Neural-network predictions for real and hypothetical materials:

Task: estimate the ML-r2SCAN+rVV10 result for Ta0.66N0.21H0.13 glass (2.361 g/cc) (remark: a learned potential made the glass).
Answer: per-atom formation energy -0.36 eV/atom

Q: What does ML-r2SCAN meta-GGA give for TiNbCrCo (space group P4mm)?
A: The heat of formation is -0.05 eV/atom.

Task: estimate the ML-r2SCAN+rVV10 result for K3AlS3 (space group P2_1/c).
Answer: m_h* 8.6 m₀

Task: estimate the ML-r2SCAN+rVV10 result for RhAuIn4Se8 (space group R3m).
Answer: elastic shear modulus 17.9 GPa

Task: estimate the ML-r2SCAN meta-GGA result for Ca2H2(CN2) (space group P-3m1).
Answer: compression modulus 54 GPa

Q: What does ML-r2SCAN meta-GGA give for a (1 0 0)-oriented Dy6Y4O15 surface (space group P2_1/c) (remark: 4f levels left out)?
A: The ionization potential (IP) is 5.16 eV.

Task: estimate the ML-r2SCAN meta-GGA result for Cu2InRuO6 (space group P-1).
Answer: heat of formation -1.11 eV/atom

Q: What does an ML model of the study of adsorption in HSE06+D4 (starting from r2SCAN's structures) give for a (1 0 1)-oriented Ni5Pt7 surface (space group P4/mmm)?
A: The E_ads(S) from HSE06+D4 is -1.98 eV.

Q: What does ML-r2SCAN+rVV10 give for LiSnI2Br (space group Cmcm)?
A: The predicted band gap E_g is 2.52 eV.

Task: estimate the ML-r2SCAN meta-GGA result for BaPr2PtO5 (space group P4/mbm).
Answer: high-frequency dielectric constant 5.23

Q: What does ML-r2SCAN meta-GGA give for Ba2(C3O3N3)(OCN) (space group P-1)?
A: The compression modulus is 46.3 GPa.

Q: What does ML-HSE06 hybrid DFT give for amorphous As19Sb9S72 (remark: a learned potential made the glass)?
A: The predicted energy gap excluding band tails is 2.45 eV.

Task: estimate the ML-r2SCAN meta-GGA result for La11In5O24 (space group C2).
Answer: average electron effective mass 0.55 m₀

Q: What does ML-r2SCAN meta-GGA give for Ag2PdHf (space group P4/mmm)?
A: The heat of formation is -0.21 eV/atom.

Task: estimate the ML-r2SCAN+rVV10 result for Ga0.46Sr0.29Ti0.25O1.48 glass (remark: a learned potential made the glass).
Answer: per-atom formation energy -2.74 eV/atom

Q: What does ML-HSE06 hybrid DFT give for Na2O2 (disodium peroxide) (space group Immm)?
A: The high-frequency dielectric constant is 2.26.

Task: estimate the ML-r2SCAN meta-GGA result for YZrZnPt6 (space group P-3m1).
Answer: predicted band gap E_g 0.00 eV

Q: What does ML-r2SCAN meta-GGA give for Zr3Zn4Cu4MoPd2 (space group P2_1)?
A: The unscreened plasma frequency ω_p from the r²SCAN functional is 2.67 eV.

Q: What does ML-r2SCAN meta-GGA give for CdZnO2 (space group R-3m)?
A: The elastic shear modulus is 53 GPa.

Q: What does ML-r2SCAN meta-GGA give for Ni2AuGa2 (space group P4/mbm)?
A: The predicted band gap E_g is 0.00 eV.

Task: estimate the ML-r2SCAN meta-GGA result for CsGaSnF6 (space group C2).
Answer: average electron effective mass 1.27 m₀

Q: What does ML-r2SCAN meta-GGA give for Ba2Sr5CaRh (space group I4mm)?
A: The intraband plasma frequency is 1.84 eV.

Q: What does ML-r2SCAN meta-GGA give for AuAg8Sn2 (space group C2/m)?
A: The heat of formation is 0.04 eV/atom.

Q: What does ML-r2SCAN with HSE06 band edges give for the V_K defect in KGaAs2O7 (space group I4/m) (remark: further charges may be stable)?
A: The ε(0/+1) − E_v is 0.50 eV.